## AlV3O9 [C2/c], Cr on Al's site
ML-HSE06 results
remark: further charges may be stable
(+1/0) charge transition level above the VBM: 1.6 eV

## Mo3Ag2 [Cm]
ML-r²SCAN results
estimated energy gap: 0.0 eV

## trigonal CuTe<sub>2</sub>(01-12) slab [#164]
ML-RPBE results
RPBE-calculated adsorption energy E<sub>ads</sub> for CH<sub>3</sub>: 1.3 eV

## tetragonal Ag<sub>3</sub>Te<sub>4</sub>TiTl [#113]
ML-r²SCAN+rVV10 results
CBM effective mass: 1.6 m_0

## amorphous silicon zirconium lanthanum calcium oxynitride (Zr/(Si+Zr+La+Ca) = 0.16, La/(Si+Zr+La+Ca) = 0.07, Ca/(Si+Zr+La+Ca) = 0.05, N/(N+O) = 0.28)
ML-r²SCAN+rVV10 results
remark: a learned potential made the glass
formation energy per atom (E<sub>form</sub>): -2.6 eV atom⁻¹

## monoclinic CaCl<sub>5</sub>CsMn [#15]
ML-r²SCAN+U+rVV10 results
hole mass: 7 m_0

## monoclinic O<sub>14</sub>RuTiY<sub>4</sub> [#12]
ML-r²SCAN+rVV10 results
CBM effective mass: 6 m_0

## hexagonal BrLi<sub>10</sub>N<sub>3</sub> [#187]
an ML model of an optimally tuned hybrid with spin-orbit coupling results
estimated energy gap: 3.2 eV

## triclinic AlBr<sub>4</sub>Cd [#2]
ML-r²SCAN+rVV10 results
remark: without LO-TO splitting
highest phonon wavenumber at q = 0 (without LO–TO splitting): 438 cm-1

## amorphous silicon boron oxynitride (B/(Si+B) = 0.1, N/(N+O) = 0.4)
ML-r²SCAN with HSE06's shift results
remark: a learned potential made the glass; this method failed a lab check
estimated optical band gap (Tauc): 5.2 eV

## orthorhombic B<sub>2</sub>Hf<sub>2</sub>Ti(001) slab [#71]
ML-r²SCAN results
work function Φ: 3.3 eV

## hexagonal Cu<sub>6</sub>O<sub>11</sub>Si<sub>3</sub>Zn<sub>2</sub> [#186]
ML-r²SCAN+U results
CBM effective mass: 0.6 m_0

## monoclinic AgCrP<sub>2</sub>Te<sub>6</sub>(001) slab [#5]
ML-r²SCAN+rVV10 results
ionization energy: 4.9 eV

## cubic MgPd<sub>2</sub>Y [#225]
ML-r²SCAN results
room-temperature resistivity: 13 μΩ cm

## orthorhombic Ag<sub>3</sub>NbS<sub>4</sub>(210) slab [#62]
ML-r²SCAN+rVV10 results
ionization energy: 5.9 eV

## LaAl<sub>x</sub>Sc<sub>1−x</sub>O<sub>3</sub> (x = 0.75)–LaAlO<sub>3</sub> heterointerface on AgNbO<sub>3</sub>(001)
an ML model of a dielectric-dependent hybrid + spin-orbit coupling results
remark: this method failed a lab check
E<sub>v</sub>(LaAl<sub>0.75</sub>Sc<sub>0.25</sub>O<sub>3</sub>) - E<sub>v</sub>(LaAlO<sub>3</sub>): -0.1 eV

## Hf6C5As2 [P-3m1], (0001) surface
ML-r²SCAN+rVV10 results
surface energy γ: 0.2 J/m2

## orthorhombic Co<sub>2</sub>Si(001)/orthorhombic BaPd(010)
ML-r²SCAN+rVV10 results
remark: this method failed a lab check
W<sub>sep</sub>: 1.8 J/m2

## triclinic AlMo<sub>2</sub>Na<sub>3</sub>O<sub>14</sub>Sb<sub>2</sub> [#1]
ML-HSE06 results
high-frequency dielectric constant: 3.2

## orthorhombic Bi<sub>3</sub>CaRh [#38]
ML-r²SCAN+rVV10 results
incompressibility: 55 GPa

## tetragonal Ag<sub>2</sub>AsS<sub>4</sub>Tl [#121], V<sub>Tl</sub> defect
ML-HSE06 results
remark: further charges may be stable
(0/−1) charge transition level above the VBM: 0.1 eV

## YAg/diamond(111) interface
ML-r²SCAN with HSE06 band edges results
remark: this method failed a lab check
electron injection barrier: 4.2 eV

## Fe(110)–Sr-terminated orthorhombic perovskite-type SrSnO<sub>3</sub>(010) interface
ML-r²SCAN+rVV10 results
remark: this method failed a lab check
W<sub>sep</sub>: 1.2 J/m2

## LaSc<sub>x</sub>Y<sub>1−x</sub>O<sub>3</sub> (x = 0.25)–SrHfO<sub>3</sub> heterointerface on BiSc<sub>0.25</sub>In<sub>0.75</sub>O<sub>3</sub>(001)
an ML model of a dielectric-dependent hybrid + spin-orbit coupling results
remark: this method failed a lab check
E<sub>v</sub>(LaSc<sub>0.25</sub>Y<sub>0.75</sub>O<sub>3</sub>) - E<sub>v</sub>(SrHfO<sub>3</sub>): 0.5 eV